Surrogate-model predictions for real and hypothetical materials (not simulated directly):

Cu(001)–cubic perovskite-structured SrMoO3(110) interface; ML-r2SCAN+rVV10 (remark: this method failed a lab check); W_sep 1.59 J m-2
Cu(001)–SiO2(101) (α-cristobalite type) interface; ML-r2SCAN+rVV10 (remark: this method failed a lab check); W_sep 0.32 J m-2
Sn(100)–ζ-Fe2N-structured Mo2C(110) interface; ML-r2SCAN+rVV10 (remark: this method failed a lab check); W_sep 2.80 J m-2
Pt(001) on B-ended AlB2(0001) (aluminium diboride structure); ML-r2SCAN+rVV10 (remark: this method failed a lab check); W_sep 4.66 J m-2
Ir(001) on AlPO4(10−12) (berlinite structure); ML-r2SCAN+rVV10 (remark: this method failed a lab check); W_sep 0.91 J m-2
Al3Sc(111)–rock salt-structured CaO(001) interface; ML-r2SCAN+rVV10 (remark: this method failed a lab check); W_sep 0.86 J m-2
Ir(111) on Y2O3(110) (bixbyite structure); ML-r2SCAN+rVV10 (remark: this method failed a lab check); W_sep 1.52 J m-2
Pd(111)–rock salt-structured TiN(110) interface; ML-r2SCAN+rVV10 (remark: this method failed a lab check); W_sep 3.60 J m-2
Hf(0001)–scheelite-structured CaMoO4(001) interface; ML-r2SCAN+rVV10 (remark: this method failed a lab check); W_sep 2.88 J m-2
Ni(111)–rock salt-structured KBr(110) interface; ML-r2SCAN+rVV10 (remark: this method failed a lab check); W_sep 0.56 J m-2
CoAl(110)–TiO2-terminated cubic perovskite-structured BaTiO3(001) interface; ML-r2SCAN+rVV10 (remark: this method failed a lab check); W_sep 1.71 J m-2
Al3Sc(111)–ζ-Fe2N-structured V2C(111) interface; ML-r2SCAN+rVV10 (remark: this method failed a lab check); W_sep 3.05 J m-2